Surrogate-model predictions

1. P-3m1 TiSe2(0001) on I41/amd Sn(100): ML-predicted r²SCAN+rVV10 ideal work of separation 0.54 J/m^2
2. cubic ScSe(100)/monoclinic LaTaO4(001) stack: ML-predicted r²SCAN+rVV10 (remark: this method failed a lab check: work of separation) ideal work of separation 0.94 J/m^2
3. antifluorite Rh2P(111)/orthorhombic Y3Ge5(010) stack: ML-predicted r²SCAN+rVV10 ideal work of separation 2.32 J/m^2
4. I41/a BaMoO4(001) on Pa-3 RuS2(100): ML-predicted r²SCAN+rVV10 ideal work of separation 1.16 J/m^2
5. hexagonal Hf(10-11)/pyrite-type PtAs2(100) stack: ML-predicted r²SCAN+rVV10 (remark: this method failed a lab check: work of separation) ideal work of separation 3.69 J/m^2
6. cubic SrTl(111)/marcasite-type NiSb2(010) stack: ML-predicted r²SCAN+rVV10 ideal work of separation 1.74 J/m^2
7. P42/mnm MgH2(110) on I-42d CdGeAs2(101): ML-predicted r²SCAN+rVV10 ideal work of separation 0.49 J/m^2
8. rhombohedral KSmS2(0001)/rhombohedral Sb2Te2Se(0001) stack: ML-predicted r²SCAN+rVV10 ideal work of separation 0.26 J/m^2
9. B2 VTc(100)/cubic TiN(100) stack: ML-predicted r²SCAN+rVV10 ideal work of separation 5.33 J/m^2
10. C15 YNi2(111)/tetragonal CoSn2(101) stack: ML-predicted r²SCAN+rVV10 ideal work of separation 2.83 J/m^2
11. P21/c Pd7Se2(001) on P4/nmm CaHBr(001): ML-predicted r²SCAN+rVV10 (remark: this method failed a lab check: work of separation) ideal work of separation 0.42 J/m^2
12. Pm-3m TiTc(100) on P63/mmc Mo2GaC(0001): ML-predicted r²SCAN+rVV10 ideal work of separation 5.67 J/m^2
13. L12 ThRh3(110)/cubic Y2Ti2O7(110) stack: ML-predicted r²SCAN+rVV10 (remark: this method failed a lab check: work of separation) ideal work of separation 1.54 J/m^2
14. cubic ScNiBi(110)/rhombohedral CaCN2(01-12) stack: ML-predicted r²SCAN+rVV10 ideal work of separation 0.71 J/m^2
15. hexagonal La(0001)/hexagonal LaSeF(10-12) stack: ML-predicted r²SCAN+rVV10 (remark: this method failed a lab check: work of separation) ideal work of separation 1.41 J/m^2
16. La(111) bonded to AlF3(01−12): ML-predicted r²SCAN+rVV10 (remark: this method failed a lab check: a work of adhesion's change between two substrates) ideal work of separation 1.06 J/m^2
17. R-3m PdCoO2(0001) on Pm-3m NbIr3(110): ML-predicted r²SCAN+rVV10 ideal work of separation 4.93 J/m^2
18. Pm-3m YAg(100) on P42/nmc Zn3P2(001): ML-predicted r²SCAN+rVV10 (remark: this method failed a lab check: work of separation) ideal work of separation 2.57 J/m^2
19. CsCl-type TlCl(100)/orthorhombic Sb2S3(100) stack: ML-predicted r²SCAN+rVV10 ideal work of separation 0.21 J/m^2
20. Fm-3m ScSe(100) on Im-3m Cs(110): ML-predicted r²SCAN+rVV10 ideal work of separation 0.39 J/m^2
21. Mg(0001) on TiO2-ended BaTiO3(001) (cubic perovskite structure): ML-predicted r²SCAN+rVV10 (remark: this method failed a lab check: a work of adhesion's change between two substrates) ideal work of separation 1.61 J/m^2
22. cubic HfN(100)/B2 YAg(111) stack: ML-predicted r²SCAN+rVV10 ideal work of separation 1.86 J/m^2
23. enargite-type Cu3PSe4(010)/tetragonal Dy2O2Te(101) stack: ML-predicted r²SCAN+rVV10 ideal work of separation 0.6 J/m^2
24. orthorhombic PdSi(101)/cubic Ir(110) stack: ML-predicted r²SCAN+rVV10 ideal work of separation 4.36 J/m^2
25. orthorhombic Pd2B(110)/tetragonal YB4(100) stack: ML-predicted r²SCAN+rVV10 ideal work of separation 3.05 J/m^2
26. cubic TiNiSn(110)/orthorhombic LaYO3(100) stack: ML-predicted r²SCAN+rVV10 ideal work of separation 2.24 J/m^2
27. cubic LaMg(110)/tetragonal Ga2Te5(121) stack: ML-predicted r²SCAN+rVV10 (remark: this method failed a lab check: work of separation) ideal work of separation 2.05 J/m^2
28. hexagonal SrAs(10-10)/rhombohedral Ba2BiSbO6(11-20) stack: ML-predicted r²SCAN+rVV10 ideal work of separation 1.57 J/m^2
29. tetragonal WSi2(001)/B20 PdGa(100) stack: ML-predicted r²SCAN+rVV10 ideal work of separation 2.63 J/m^2
30. P42/mnm Ti2N(110) on I41/amd CaCrO4(100): ML-predicted r²SCAN+rVV10 (remark: this method failed a lab check: work of separation) ideal work of separation 4.32 J/m^2
31. hexagonal WC(10-10)/hexagonal NiSb(10-11) stack: ML-predicted r²SCAN+rVV10 ideal work of separation 3.31 J/m^2
32. paraelectric BaAl2O4(10-10)/rhombohedral ZnGeO3(0001) stack: ML-predicted r²SCAN+rVV10 ideal work of separation 1.66 J/m^2